A machine-learned model estimated all of the following values to approximate the stated functional; they are not calculations or measurements. Some random noise has been added.

Method: ML-HSE06; property: defect binding energy (pair and separate parts all uncharged, positive means bound); structure: the W interstitial adjacent to a single Al atom replacing Si in orthorhombic Si2N2O; value: 5.4 eV.
If you need the pair binding energy for a defect pair in Al2O3 (C2/m) with substitutional C on the O site next to interstitial Li (remark: all defects neutral), ML-HSE06 gives 2.4 eV.
Our ML-HSE06 estimate of the defect-pair binding energy (all species neutral, positive for attraction) for the 1NN complex of substitutional As on the Sn site with interstitial vanadium in litharge-type SnO is 2.76 eV.
The ML-HSE06 data give the neutral-state binding energy for a single Pd interstitial next to one Sb atom in place of a host O atom in fluorite CeO2 as 3.5 eV.
Here the complex binding energy (sum of the two neutral formation energies minus that of the neutral pair) for the nearest-neighbour configuration of an interstitial Ru atom and an extra Ni atom between lattice sites in HfO2 (Pca21) is given by ML-HSE06 as about 0.56 eV.
The ML-HSE06 value of the defect-defect binding energy for the nearest-neighbour pair of a single Sn atom replacing La and substitutional Au on the La site in hexagonal La2O3 (remark: all defects neutral) is about 3.9 eV.
Next is one N atom in place of a host S atom immediately neighbouring the Mo-on-W substitution in WS2 (P63/mmc), where ML-HSE06 puts the defect-pair binding energy (all species neutral, positive for attraction) at 0.7 eV.
ML-HSE06 binding energy (separated minus paired, all defects neutral) for a single Zr vacancy as a nearest neighbour of substitutional Mn on the Zr site in ZrO2: 1.7 eV.
Within the ML-HSE06 approximation, the binding energy (drop in energy from two distant neutral defects to one neutral pair) for an extra Ru atom between lattice sites next to Pt occupying one Sn site in SnO2 (P42/mnm) takes the value about 2.11 eV.
When substitutional In on the Sn site as a nearest neighbour of a single Pt interstitial in litharge-type SnO is treated with ML-HSE06, the pair stabilization energy (energy saved by combining two neutral defects into a neutral complex) is 0.8 eV.
For a single Nb interstitial immediately neighbouring Pt substituting for Zn in zinc-blende ZnS (remark: all defects neutral), we find the ML-HSE06 pairwise binding energy to be about 3.86 eV.
Modelling substitutional Li on the Ga site and one Bi atom in place of a host P atom on neighbouring sites in GaP (F-43m) with ML-HSE06, one finds that the association energy (energy released on pairing, with all species neutral) is 0.6 eV.
